Surrogate-model predictions

| Crystal | Symmetry | System | Method | Result |
|---|---|---|---|---|
| quartz (SiO2) | P3_221 | complex formed by Mg replacing Si and Te replacing O (Mg_Si–Te_O) | estimated HSE06 | pair binding energy for Mg_Si (q = +1) + Te_O (q = +2) → (Mg_Si-Te_O) (q = +3) (> 0 is attractive) 6.85 eV |
| beta-Ga2O3 | C2/m | complex formed by Li replacing Ga and Ta replacing Ga (Li_Ga–Ta_Ga) | ML-HSE06 | pair binding energy for Li_Ga (q = 0) + Ta_Ga (q = +2) → (Li_Ga-Ta_Ga) (q = +2) (> 0 is attractive) 0.57 eV |